# Neural-network predictions for known or invented materials

Ag₂BaS₂ (101̄1) (P3̄m1) deposited on CsF (100) (Fm3̄m) was studied in ML-r²SCAN+rVV10 (remark: this method failed a lab check), where its work of separation equals 0.48 J/m².
Within ML-r²SCAN+rVV10, F-43m GaAs(110) on Pmn21 Cu2CdSiSe4(010) (remark: this method failed a lab check) is found to have a work of separation of 0.46 J/m².
Within ML-r²SCAN+rVV10, CdS (101̄0) (P6₃mc) deposited on Cu₂O (110) (Pn3̄m) (remark: this method failed a lab check) is found to have a work of separation of 1.08 J/m².
Within ML-r²SCAN+rVV10, Sc₂C (0001) (P3̄m1) deposited on CoSi₂ (111) (Fm3̄m) (remark: this method failed a lab check) is found to have a work of separation of 3.63 J/m².
Within ML-r²SCAN+rVV10, HoMg (100) (Pm3̄m) deposited on Ti₃Al (101̄0) (P6₃/mmc), coincidence cell 4 (remark: this method failed a lab check) is found to have a work of separation of 2.74 J/m².
SrO (100) (Fm3̄m) deposited on SiO₂ (101̄0) (P3₂21) was studied in ML-r²SCAN+rVV10 (remark: this method failed a lab check), where its work of separation equals 2.41 J/m².
Within ML-r²SCAN+rVV10, CoGa (110) (Pm3̄m) deposited on Na₂O (110) (Fm3̄m) (remark: this method failed a lab check) is found to have a work of separation of 1.09 J/m².
PtSi (100) (Pnma) deposited on FeAl₃Si₂ (001) (Pbcn) was studied in ML-r²SCAN+rVV10 (remark: this method failed a lab check), where its work of separation equals 3.30 J/m².
Within ML-r²SCAN+rVV10, GaN (112̄0) (P6₃mc) deposited on Ca₂Ge (100) (Pnma) (remark: this method failed a lab check) is found to have a work of separation of 1.55 J/m².
Pnma Sr3SiO(001) on Pbam Bi2Al4O9(010) was studied in ML-r²SCAN+rVV10 (remark: this method failed a lab check), where its work of separation equals 1.55 J/m².
SrSn (001) (Cmcm) deposited on ZrS₃ (001) (P2₁/m) was studied in ML-r²SCAN+rVV10 (remark: this method failed a lab check), where its work of separation equals 0.76 J/m².
Within ML-r²SCAN+rVV10, GeS (100) (Pnma) deposited on SiO₂ (101̄0) (P3₂21), coincidence cell 2 (remark: this method failed a lab check) is found to have a work of separation of 1.14 J/m².